# Machine-learning estimates for known or invented materials (not first-principles results)

| Compound | Symmetry | Case | Method | Remark | Result |
|---|---|---|---|---|---|
| La2Ag2S2TeSe | P4mm | vacant Te site | ML-HSE06 | further charges may be stable | (1+/0) defect level above the top of the valence band 0.67 eV |
| Rb2NaLiS2 | Ibam | - | ML-r²SCAN | - | direction-averaged phonon thermal conductivity of the isotopically pure crystal at 300 K from the Boltzmann transport equation with r2SCAN 1.64 W m-1 K-1 |
| RbAg3Au2 | P6/mmm | (11-21) facet | ML-r²SCAN | - | γ_surf 0.65 J/m2 |
| P6/mmm SrAg5(0001) covered by Fdd2 Sr3As4(010) | - | - | ML-r2SCAN+rVV10 | this method failed a lab check | separation work 1.17 J/m2 |
| Ni2SiO4 | Fd-3m | - | ML-r2SCAN+U+rVV10 | - | predicted band gap 3.74 eV |
| Ca6B2As3P3 | P-6c2 | B vacancy | ML-r2SCAN with HSE06 band edges | further charges may be stable | (1+/0) defect level above the top of the valence band 0.38 eV |
| AgRuF6 | P-31c | - | ML-r²SCAN | - | electron effective mass 14.3 mₑ |
| CaY2HfSe6 | R3 | - | ML-r²SCAN | - | αV/3 at 300 K 9.0 ×10⁻⁶ K⁻¹ |
| Sn2P2Se6 | R-3 | (10-14) facet, from the bulk band edges | ML-r2SCAN+rVV10 | - | ionization potential 5.27 eV |
| Re2SeS3 | Imm2 | vacant S site, growth conditions most conducive to defect formation | ML-r2SCAN+rVV10 with HSE06 band edges | further charges may be stable | defect formation energy with EF halfway between the VBM and CBM 2.08 eV |
| amorphous Mg-doped SiO2 (22 cation % Mg) | - | - | ML-r2SCAN+rVV10 | a learned potential made the glass | energy of formation -2.96 eV per atom |
| Li3InN2 | Ibam | - | ML-r²SCAN | - | predicted band gap 1.71 eV |
| amorphous Si0.877N0.123:H (43 at.% H, 2.091 g/cm3) | - | - | ML-r²SCAN | a learned potential made the glass | total dielectric constant (electronic + ionic) 10.8 |
| monolayer SnS on Y(0001) | - | - | ML-r2SCAN+rVV10 | - | work of separation without relaxation 4.32 J/m2 |
| monolayer HfS2 on Mo(111) | - | - | ML-r2SCAN+rVV10 with HSE06 band edges | this method failed a lab check | n-type SBH 0.38 eV |
| K2SrTa2O7 | I4/mmm | - | ML-r²SCAN | - | effective mass of holes 3.6 mₑ |
| Ba4CaTi4O13 | I4/mmm | - | ML-r2SCANh | - | high-frequency relative permittivity 5.12 |
| Rb2Se3 | Cmc2_1 | Se-site F | ML-HSE06 | further charges may be stable | (1+/0) defect level above the top of the valence band 0.51 eV |
| Sc5Ni | C2/m | - | ML-r²SCAN | - | predicted band gap 0.00 eV |
| Nb2VCrCo2Cu2 | Pmn2_1 | - | ML-r²SCAN | - | formation energy per atom 0.02 eV per atom |
| CsCr2OsO6 | P6_3/mcm | - | ML-r2SCAN+U | - | electron effective mass 9.5 mₑ |
| Ta host with Ca solute at T = 750 K | - | - | ML-r²SCAN | - | grain boundary segregation free energy -1.16 eV |
| BeMg2Te2Se | Cmc2_1 | - | ML-r2SCAN+rVV10 | - | bulk modulus K 49.2 GPa |
| amorphous Ta-Zr-Al-Si-O (cation ratio Ta:Zr:Al:Si = 60:19:15:6) | - | - | ML-r2SCAN+rVV10 | a learned potential made the glass | Young's modulus 99 GPa |